Estimated by a model fitted to DFT

According to ML-HSE, As on Ge's site next to a vacancy of Si in zinc-blende SiGe (F-43m) (an ordered alloy) has a binding energy (positive means attraction) for As(Ge)^• + V(Si)′ → (As(Ge)–V(Si))^× of 1.06 eV.

According to ML-estimated HSE, the (Al(Zn)–Fe(In)) defect complex in monoclinic IGZO (P2/m) (ordered arrangement of the alloy atoms) has a binding energy (positive means attraction) for neutral pair from neutral constituents of 0.77 eV.

At the estimated r²SCAN level, I migration by the vacancy mechanism in CoSi2 (Fm-3m) (fluorite-type, on Si's site, paired with a vacancy of Si) shows a migration barrier of 2.05 eV.

At the ML-predicted HSE level, the (F(O)–Na(i)) defect complex in monoclinic zirconium oxide (P2_1/c) shows a binding energy (positive means attraction) for Fermi level at the conduction band minimum of 0.35 eV.

At the estimated HSE level, the (P(O)–H(i)) defect complex in monoclinic hafnium dioxide (P2_1/c) shows a binding energy (positive means attraction) for P(O)^••• + H(i)^• → (P(O)–H(i))^•••• of -0.05 eV.

According to ML-estimated HSE, Ge on Sn's site next to Ta on Sn's site in rutile SnO2 (P42/mnm) has a binding energy (positive means attraction) for Ge(Sn)^• + Ta(Sn)^• → (Ge(Sn)–Ta(Sn))^•• of -0.2 eV.

At the ML-predicted HSE level, the (Se(C)–V(C)) defect complex in 4H-silicon carbide (remark: shallow levels aren't counted) shows an E(+1/0) - E_VBM of 1.86 eV.

At the estimated HSE level, the (Li(In)–Mg(In)) defect complex in bixbyite indium sesquioxide (Ia-3) (remark: shallow levels aren't counted) shows an E(-1/-2) - E_VBM of 1.7 eV.

At the ML-predicted HSE level, the (In(B)–Zr(B)) defect complex in hexagonal boron nitride shows a binding energy (positive means attraction) for Fermi level in the middle of the gap of 0.4 eV.

According to ML-HSE, Cl on Sb's site next to Sr on Ga's site in zinc-blende GaSb (F-43m) has a binding energy (positive means attraction) for neutral pair from neutral constituents of 1.59 eV.

According to ML-predicted HSE, Be on Ge's site next to Mn on Ge's site in alpha-quartz GeO2 (P3121) has a binding energy (positive means attraction) for Be(Ge)′′ + Mn(Ge)^× → (Be(Ge)–Mn(Ge))′′ of 0.4 eV.

According to ML-predicted r²SCAN, interstitial magnesium (Mg(i)) diffusion in tetragonal stannous oxide (+2 charge state) has a migration barrier of 0.66 eV.

At the ML-HSE level, S on O's site next to interstitial Ni in MgO (Fm-3m) shows a binding energy (positive means attraction) for S(O)^• + Ni(i)^•• → (S(O)–Ni(i))^••• of 0.38 eV.

According to estimated HSE, the (In(Si)–Mg(Si)) defect complex in diamond cubic silicon (remark: shallow levels aren't counted) has an acceptor ionization energy (0/-1) of 0.56 eV.

According to estimated HSE, the (Fe(Al)–V(Al)) defect complex in theta-aluminium oxide (remark: shallow levels aren't counted) has an E(-1/-2) - E_VBM of 1.86 eV.

At the ML-HSE level, the (Mg(Al)–Mo(Al)) defect complex in wurtzite aluminum nitride shows a binding energy (positive means attraction) for Mg(Al)′ + Mo(Al)^• → (Mg(Al)–Mo(Al))^× of 0.59 eV.